Crystal  Theory  Remark  Metal gate effective work function [eV]
Lu3Au on amorphous HfO2  ML-r²SCAN  a learned potential made the glass; this method failed a lab check  3.3